LaCu3Al4O12 (Im-3) by ML-r2SCANh → static εr 13.6
triclinic Sr₄Mg₂NbAsO₁₂ (No. 1) by ML-r2SCAN → static εr 21.2
orthorhombic Li₄InCoNiF₁₁ (No. 36) by ML-r2SCAN+U and HSE06 → static εr 7.0
monoclinic NaPbB₅O₉ (No. 14) by ML-r2SCAN → static εr 7.9
monoclinic BiIn₇Se₂₀ (No. 8) by ML-r2SCAN and r2SCAN+rVV10 → static εr 19.9
triclinic Y₂MgTl₂Ge₂Te₈ (No. 1) by ML-HSE06 → static εr 30.3
monoclinic Ba₂Ni₂Si₄O₁₁(OH)₄·2H₂O (No. 5) by ML-r2SCAN+U and HSE06 → static εr 7.8
K2CeSi3O9 (P63/m) by ML-r2SCAN and HSE06 → static εr 8.2
monoclinic Br₂O₅ (No. 11) by ML-r2SCAN → static εr 17.4
NaInTe2 (Pmc21) by ML-r2SCAN → static εr 9.5
monoclinic Bi₂Mn(SeO₃)₄ (No. 14) by ML-r2SCAN and HSE06 → static εr 15.9
tetragonal NaMgSb (No. 129) by ML-HSEsol → static εr 14.6
triclinic Sm₂As₂O₅S (No. 2) by ML-r2SCAN+D4 → static εr 12.8
monoclinic Pr₄H₂₄C₂₀SO₂₉ (No. 5) by ML-r2SCAN and r2SCAN+rVV10 → static εr 5.65
CaBaF4 (I4/mcm) by ML-r2SCAN → static εr 9.3
monoclinic Sr₃Be₂O₅ (No. 6) by ML-r2SCAN → static εr 11.8
tetragonal TlCu₃Hf₃F₂₁ (No. 90) by ML-PBE0 → static εr 7.6
monoclinic CuMnO₂ (No. 12) by ML-r2SCAN+U, with HSE06's ε∞ → static εr 9.9
orthorhombic Al₄In₈Ga₂AsP₁₃ (No. 44) by ML-r2SCAN → static εr 11.6
triclinic Zr₅S₉ (No. 1) by ML-r2SCAN+U and HSE06 → static εr 23.1
trigonal Ho₂GeF₂ (No. 164) by ML-r2SCAN → static εr 25.8
orthorhombic SrYAgSeS₂ (No. 63) by ML-r2SCAN and r2SCAN+rVV10 → static εr 15.3
Cs3B3P4Se8 (C2) by ML-r2SCAN → static εr 6.51
rhombohedral Zn₂P₂Se₆ (No. 148) by ML-r2SCAN and r2SCAN+rVV10 → static εr 15.2